Surrogate-model predictions

| crystal | functional | work of separation [J/m²] |
|---|---|---|
| Pm-3m TiRe(110)/R-3m Ti5Al2C3(0001) | ML-estimated r²SCAN+rVV10 | 4.95 |